Machine-learning estimates, not calculations

crystal & symmetry & system & functional & result \\
\hline
alpha-Al2O3 & R-3c & C on O's site next to Fe on Al's site & ML-DFT-HSE06 & complex binding energy for $\mathrm{C_{O}}^{+2}$ + $\mathrm{Fe_{Al}}^{0}$ -> ($\mathrm{C_{O}}$-$\mathrm{Fe_{Al}}$)$^{+2}$ (positive = bound) 1.67 eV \\
monoclinic HfO2 & P21/c & Lu on Hf's site next to Mg on Hf's site & surrogate DFT-HSE06 & complex binding energy for $\mathrm{Lu_{Hf}}^{-1}$ + $\mathrm{Mg_{Hf}}^{0}$ -> ($\mathrm{Lu_{Hf}}$-$\mathrm{Mg_{Hf}}$)$^{-1}$ (positive = bound) 0.4 eV \\